1. Cs3AsSe4 (013) surface in Pnma, from the bulk band edges: ML-r²SCAN+rVV10 ionization energy 4.4 eV
2. Mn4ScN5 in Immm: ML-r²SCAN estimated band gap 0.0 eV
3. a-Nb–Si–Te–Se (24 at.% Nb, 23 at.% Si, 36 at.% Te and 17 at.% Se): ML-r²SCAN+rVV10 (remark: a learned potential made the glass) Young's modulus 34 GPa
4. K6Rb3Nb2SbO12 in Cmcm: ML-HSE06 estimated band gap 4.5 eV
5. β-Al0.25In0.5Ga1.25O3/β-Al0.75In0.25GaO3 heterojunction, pseudomorphic on β-Al0.25In0.25Ga1.5O3(001): an ML model of a dielectric-dependent hybrid + SOC (remark: this method failed a lab check) electron barrier from the first layer into the second 0.6 eV
6. Ga in I4/mmm, isolated S impurity: ML-r²SCAN heat of solution from its element 0.5 eV
7. RbF(100) deposited on Ba2BiSbO6(01-12): ML-r²SCAN+rVV10 with HSE06 band edges valence offset (film less substrate) -4.0 eV
8. CuPd(110) on Sr-terminated orthorhombic perovskite-structured SrHfO3(010): ML-r²SCAN+rVV10 with HSE06 band edges electron barrier 3.0 eV
9. Sb(N3)3 in R-3, neutral N vacancy, N-rich: ML-r²SCAN+rVV10 formation energy 0.3 eV
10. ScTi9Nb2 (100) surface in P4/mbm: ML-r²SCAN work function 3.6 eV
11. Er2Au11Ga6 in R-3m: ML-r²SCAN (remark: 4f levels left out) estimated band gap 0.0 eV
12. a-Ga–Si–As–Se (35 at.% Ga, 19 at.% Si, 40 at.% As and 6 at.% Se): ML-r²SCAN+rVV10 (remark: a learned potential made the glass) density 4.8 g/cm³
13. BaCaGeO4 in Pnma: ML-r²SCAN hole mass 3 m_e
14. Al0.9375Ga0.0625As0.75P0.25/Si0.90625Sn0.09375 on Si0.75Ge0.25(001): ML-HSE06 + SOC (remark: this method failed a lab check) electron barrier from the first layer into the second -0.2 eV
15. Ti in Pm-3n, isolated Sn impurity: ML-r²SCAN heat of solution from its element -1.4 eV
16. Ba8Au2Ge (31-3) surface in Cm: ML-r²SCAN work function 2.3 eV
17. Hf solute in Pd at 600 K: ML-r²SCAN free energy of segregation to grain boundaries 0.0 eV
18. Sn3WC4 in R-3m, (01-18) surface: an ML model of the study of adsorption in HSE06 (starting from r²SCAN's structures) adsorption energy of H by HSE06 -0.8 eV
19. Ba2Tl3Sn in P3m1: ML-r²SCAN phonon-limited resistivity at 300 K 126 μΩ cm
20. BaTi2Zn2Ge2Rh2 in Pm: ML-r²SCAN shear modulus 38 GPa
21. Cd2Ga3P3Se2 (101) surface in C2: ML-r²SCAN+rVV10 surface energy 0.7 J/m²
22. GaAs0.375Sb0.625/InP heterojunction, pseudomorphic on InAs(001): ML-HSE06 + SOC (remark: this method failed a lab check) hole barrier from the first layer into the second 0.7 eV
23. LiFe7Ir24 in I4/mmm: ML-r²SCAN formation energy -0.1 eV per atom
24. zircon-type ErPO4, F_O, in the growth regime where the defect forms most readily: ML-r²SCAN with HSE06 band edges (remark: further charges may be stable) formation energy with Fermi level in mid gap 1.5 eV
25. AlSiP3 in Pnma, Ge on P's site: ML-HSE06 (remark: further charges may be stable) transition level above valence band (0/-1) 0.1 eV
26. Fm-3m Pt(100) on I41/a BaMoO4(001): ML-r²SCAN+rVV10 with HSE06 band edges (remark: this method failed a lab check) electron barrier 1.8 eV
27. TiAl(001) grown on TlAgTe(100), coincidence cell 2: ML-r²SCAN+rVV10 (remark: this method failed a lab check) work of separation 2.4 J/m²
28. Cs2RbB18H18 in Fm-3: ML-r²SCAN (remark: without LO-TO splitting) highest zone-center phonon 2648 cm⁻¹
29. K3Sm(BO3)2 (111) surface in Pnma, from the bulk band edges: ML-HSE06 (remark: 4f levels left out) ionization energy 5.0 eV
30. Zn0.4375Cd0.5625Se/In0.25Ga0.75P heterojunction, pseudomorphic on InP(001): ML-HSE06 + SOC (remark: this method failed a lab check) hole barrier from the first layer into the second -0.6 eV
31. Li8TlBe2BiO12 in C2: ML-r²SCAN shear modulus 51 GPa
32. CaBi2 in contact with Ge(110): ML-r²SCAN with HSE06 band edges (remark: this method failed a lab check) electron barrier 0.6 eV